Machine-learning estimates, not calculations

β-gallium oxide, interstitial Hf (Hf_i) diffusion, q=+2 by estimated r2SCAN -> migration barrier 1.42 eV
rutile germanium dioxide, interstitial Pt (Pt_i) diffusion, q=+2 by ML-r2SCAN -> migration barrier 1.28 eV
4H-silicon carbide, vacancy-mediated Sr diffusion on the Si sublattice, q=-4 by ML-estimated r2SCAN -> migration barrier 3.83 eV
zinc-blende boron nitride, vacancy-mediated Cd diffusion on the B sublattice, q=-4 by estimated HSE06 -> migration barrier 3.43 eV
GaP (F-43m), Ru migration by the interstitial mechanism, zinc-blende, charge +4 by ML-r2SCAN -> migration barrier 1.94 eV
TiC (Fm-3m), W migration by the vacancy mechanism, rock-salt, on Ti's site, paired with a vacancy of Ti by surrogate r2SCAN -> migration barrier 5.55 eV
zinc-blende ZnSe, interstitial Cr (Cr_i) diffusion, q=+2 by surrogate r2SCAN -> migration barrier 0.65 eV
diamond-cubic silicon, interstitial Sb (Sb_i) diffusion, q=-1 by surrogate r2SCAN -> migration barrier 0.9 eV
monoclinic hafnium oxide, interstitial Co (Co_i) diffusion, q=+1 by estimated r2SCAN -> migration barrier 3.08 eV
bixbyite scandium oxide, interstitial Ge (Ge_i) diffusion, q=+4 by ML-estimated HSE06 -> migration barrier 2.12 eV
AlN (P63mc), Re migration by the vacancy mechanism, wurtzite, on Al's site, paired with a vacancy of Al, charge +1 by ML-predicted r2SCAN -> migration barrier 3.13 eV
zircon-type hafnium silicate, interstitial Te (Te_i) diffusion, q=+6 by ML-predicted r2SCAN -> migration barrier 2.6 eV
AlAs (F-43m), C migration by the vacancy mechanism, zinc-blende, on Al's site, paired with a vacancy of Al, charge -2 by surrogate r2SCAN -> migration barrier 3 eV
zinc-blende ZnS, interstitial Mo (Mo_i) diffusion, q=0 by ML-HSE06 -> migration barrier 1.06 eV
zinc-blende ZnTe, vacancy-mediated I diffusion on the Te sublattice, q=+1 by estimated HSE06 -> migration barrier 2.06 eV
zircon-type ZrSiO4, interstitial Pt (Pt_i) diffusion, q=+2 by ML-HSE06 -> migration barrier 1.18 eV